- Ba₂Pb₂Mg₂TaO₈I (#123): ML-r2SCAN electron effective mass m* 0.4 mₑ
- CuTi₁₆Pd₃O₄₀ (#1): ML-HSEsol estimated energy band gap 1.5 eV